Estimates only: a machine-learned model predicted what each named method would give, and no value below is a calculation or measurement. Some random noise has been added.

The predicted E_b for neutral defects (> 0 is attractive) for an O vacancy defect adjacent to Ti-site Fe in anatase titanium dioxide, using estimated HSE06, is 3.2 eV.
Estimated HSE06 puts the pairing energy for neutral defects (> 0 is attractive) for the Cu–In complex (CuMo–InMo) in 2H-MoS₂ at 0.3 eV.
As for the Na–Mo complex (Na_{i}–Mo_{Hf}) in monoclinic hafnia (P21/c), the association energy (neutral pair from neutral constituents, positive if bound) with estimated HSE06 comes out at about 4.6 eV.
Question: For a nearest-neighbor Pd$_{i}$–C$_{O}$ pair in cassiterite (stannic oxide), what is the binding energy E$_{b}$ (neutral pair from neutral constituents, positive means attraction) in estimated HSE06? Answer: about 3.17 eV.
The table lists the estimated HSE06 binding energy of the complex (neutral pair from neutral constituents, positive = bound) for the H-Cr pair (Hᵢ–Crᵢ) in 2H-WSe₂ as 0.8 eV.
Method: estimated HSE06; property: binding energy of the complex for neutral defects (positive = bound); structure: Mn on In's site next to interstitial Cl in zinc-blende InP (F-43m); value: 0.30 eV.
As for a complex of a substitutional scandium impurity at the indium site and a substitutional carbon impurity at the gallium site in CuAu-I ordered In0.5Ga0.5As (ordered mixed crystal), the binding energy (positive if they attract) (between neutral defects) with estimated HSE06 comes out at 0.1 eV.
For Mg on Si's site next to Ti on Si's site in 3C-SiC (F-43m), the pairing energy for neutral pair from neutral constituents (isolated defects minus complex) expected from estimated HSE06 is 0.17 eV.
The short answer is that the estimated HSE06 pairing energy for neutral defects (positive means attraction) for a Ge dopant on a N site complexed with an O self-interstitial (Ge_N–O_i) in disilicon dinitride oxide (Cmc2_1, no. 36) is 1.64 eV.
